Surrogate-model predictions

* rock-salt neodymium monosulfide (100)/tetragonal TiGa3(001): ML-estimated r2SCAN+rVV10 work of separation 1.5 J/m²
* hexagonal manganese arsenide (10-11)/hexagonal praseodymium(0001): ML-estimated r2SCAN+rVV10 work of separation 2.6 J/m²
* cubic xenon(110)/cubic boron phosphide (110): ML-estimated r2SCAN+rVV10 work of separation 0.2 J/m²
* cubic BaNbO3(110)/cubic beryllium selenide (110): ML-estimated r2SCAN+rVV10 (remark: this method failed a lab check: work of separation) work of separation 1.4 J/m²
* hexagonal palladium silicide (0001)/trigonal zirconium disulfide (0001): ML-estimated r2SCAN+rVV10 (remark: this method failed a lab check: work of separation) work of separation 1.1 J/m²
* Sr(111) on C(0001) (graphite structure): ML-estimated r2SCAN+rVV10 (remark: this method failed its lab check) work of separation 0.7 J/m²
* Fm-3m ZrO2(110) on Imma Zn2SnO4(100) [spinel (110)]: ML-estimated r2SCAN+rVV10 work of separation 1.9 J/m²
* Fm-3m CeO2(111) on Fm-3m Mg2Ge(111): ML-estimated r2SCAN+rVV10 work of separation 1.2 J/m²
* cubic zirconium dodecaboride (100)/scheelite calcium tungstate (001): ML-estimated r2SCAN+rVV10 (remark: this method failed a lab check: work of separation) work of separation 1.4 J/m²
* Pm-3m YAg(110) on P42/mnm CoF2(100): ML-estimated r2SCAN+rVV10 (remark: this method failed a lab check: work of separation) work of separation 2.2 J/m²
* tetragonal strontium orthotitanate (110)/orthorhombic ScAlN2(110) [wurtzite (10-10)]: ML-estimated r2SCAN+rVV10 work of separation 1.7 J/m²
* cubic yttrium antimonide (100)/L21 Co2MnAl(100): ML-estimated r2SCAN+rVV10 work of separation 2.3 J/m²